Estimated by a model fitted to DFT

- TiN(001) bonded to MoB$_{2}$(10$\bar{1}$4): surrogate r²SCAN+rVV10 (remark: this method has passed no lab check, and failed one on pairs that react) work of separation 2.1 J/m^2
- P6$_{3}$/mmc GaS(0001)/I4/mmm Ba$_{2}$PbO$_{4}$(112): surrogate r²SCAN+rVV10 work of separation 0.3 J/m^2
- Im$\bar{3}$m W(111)/Fd$\bar{3}$m Si(111): surrogate r²SCAN+rVV10 (remark: this method failed a lab check: work of separation) work of separation 4.5 J/m^2
- Fm$\bar{3}$m LiBr(110)/P6$_{3}$mc GaN(11$\bar{2}$0): surrogate r²SCAN+rVV10 work of separation 0.8 J/m^2
- P6/mmm BaAg$_{5}$(0001)/I4/mcm Nb$_{5}$Si$_{3}$(101): surrogate r²SCAN+rVV10 work of separation 2.3 J/m^2
- R-3m B6As(10-11) on F-43m GaN(110): surrogate r²SCAN+rVV10 work of separation 3.2 J/m^2
- Pm$\bar{3}$m TlCl(100)/P$\bar{1}$ HfZrO$_{4}$(001) [baddeleyite (001)]: surrogate r²SCAN+rVV10 work of separation 0.4 J/m^2
- CuZn(110) bonded to SrMoO$_{4}$(112): surrogate r²SCAN+rVV10 (remark: this method failed a lab check: a work of adhesion's change between two substrates) work of separation 0.6 J/m^2
- Pm$\bar{3}$m TiRu(110)/P2$_{1}$3 PtAl(110): surrogate r²SCAN+rVV10 work of separation 3.9 J/m^2
- Pm-3m ZrIr3(110) on Pna21 CdP2(100): surrogate r²SCAN+rVV10 (remark: this method failed a lab check: work of separation) work of separation 3 J/m^2
- Cmcm ZrSi(111) on P63/mmc Zr2InN(0001): surrogate r²SCAN+rVV10 work of separation 3.3 J/m^2
- Pa$\bar{3}$ MgTe$_{2}$(110)/P4$_{2}$/nmc HfO$_{2}$(100): surrogate r²SCAN+rVV10 work of separation 0.9 J/m^2
- Pm$\bar{3}$m YbIn(100)/Pmc2$_{1}$ InGaN$_{2}$(010) [wurtzite (10-10)]: surrogate r²SCAN+rVV10 (remark: this method failed a lab check: work of separation) work of separation 2.3 J/m^2
- P63/mmc Nb2GaC(0001) on P6222 TaGe2(10-10): surrogate r²SCAN+rVV10 work of separation 3.8 J/m^2
- P$\bar{3}$m1 NiTe$_{2}$(0001)/I$\bar{4}$2d AgAlSe$_{2}$(101): surrogate r²SCAN+rVV10 (remark: this method failed a lab check: work of separation) work of separation 0.4 J/m^2
- I4/mmm Pt$_{2}$Si(100)/Pnnm In$_{4}$Se$_{3}$(010): surrogate r²SCAN+rVV10 (remark: this method failed a lab check: work of separation) work of separation 1.3 J/m^2
- P6$_{3}$/mmc WS$_{2}$(0001)/P$\bar{1}$ Nb$_{2}$Se$_{9}$(010): surrogate r²SCAN+rVV10 work of separation 0.2 J/m^2
- P6$_{3}$/mmc Hf(0001)/Pnma LaLuO$_{3}$(100): surrogate r²SCAN+rVV10 (remark: this method failed a lab check: work of separation) work of separation 2.3 J/m^2
- P$\bar{6}$m2 ZrTe(11$\bar{2}$0)/C2/m As$_{2}$Te$_{3}$(100): surrogate r²SCAN+rVV10 (remark: this method failed a lab check: work of separation) work of separation 1.1 J/m^2
- I4$_{1}$md NbP(101)/P6$_{3}$/mmc Mo$_{2}$GaC(10$\bar{1}$0): surrogate r²SCAN+rVV10 work of separation 2.5 J/m^2
- Fm-3m Al(100) on Cmcm YSi(001): surrogate r²SCAN+rVV10 work of separation 1.7 J/m^2
- Cmcm Hf3AlN(001) on P-3m1 La2O3(0001): surrogate r²SCAN+rVV10 (remark: this method failed a lab check: work of separation) work of separation 1.7 J/m^2
- Fm$\bar{3}$m Au(111)/Ibam SiSe$_{2}$(110): surrogate r²SCAN+rVV10 (remark: this method failed a lab check: work of separation) work of separation 0.4 J/m^2
- Cmcm BaCu4S3(011) on Pnma GeSe(100): surrogate r²SCAN+rVV10 work of separation 0.5 J/m^2